Estimated by a model fitted to DFT

3C-SiC, B_Si-O_Si pair / ML-estimated HSE06 (remark: shallow levels aren't counted) / +1/0 level, VBM-referenced 1.29 eV